Output of a DFT surrogate for possibly hypothetical materials (not calculations)

[ML-DFT (r2SCAN)] Ag2CdSiTe4 (Pmn21): hole polaron mass = 0.49 m_e